Machine-learning estimates for real and hypothetical materials:

orthorhombic NiGaF5 (Immm) was studied in ML-DFT-HSE06, where its estimated band gap equals 5.93 eV.
triclinic La3OMo3 (P1) was studied in ML-DFT-HSE06, where its estimated band gap equals 0.00 eV.
Within ML-DFT-HSE06, CaCr7Tl8O28 (P1) is found to have an estimated band gap of 2.35 eV.
Within ML-DFT-HSE06, K2Rb6Ce4Pu2S13 (P21/m) is found to have an estimated band gap of 2.23 eV.
monoclinic HgIrCl6 (C2) was studied in ML-DFT-HSE06, where its estimated band gap equals 0.57 eV.
Within ML-DFT-HSE06, tetragonal MgBe3Zn6Cd2Se12 (I-4) is found to have an estimated band gap of 2.77 eV.
Within ML-DFT-HSE06, tetragonal Sc3Br7Cl (I4mm) is found to have an estimated band gap of 0.56 eV.
Within ML-DFT-HSE06, Rb2UZrO6 (Fm-3m) is found to have an estimated band gap of 3.76 eV.
Within ML-DFT-HSE06, rhombohedral ReTe2F12 (R3) is found to have an estimated band gap of 3.95 eV.
Within ML-DFT-HSE06, rhombohedral C16H19VO3 (R3m) is found to have an estimated band gap of 3.73 eV.
Within ML-DFT-HSE06, monoclinic NiGe2SiO7 (P2_1) is found to have an estimated band gap of 4.74 eV.
Within ML-HSE06 with spin-orbit coupling, orthorhombic K2RbAs (Pnnm) is found to have an estimated band gap of 0.69 eV.
Ga(SeH)Se (Cmc21) was studied in ML-DFT-HSE06, where its estimated band gap equals 2.34 eV.
Within ML-DFT-HSE06, rhombohedral MnGeSe3 (R-3) is found to have an estimated band gap of 0.04 eV.
YSb3Te6 (C2/m) was studied in ML-DFT-HSE06, where its estimated band gap equals 0.96 eV.
Within ML-DFT-HSE06, tetragonal Ca4Ti3O10 (I4/mmm) is found to have an estimated band gap of 3.46 eV.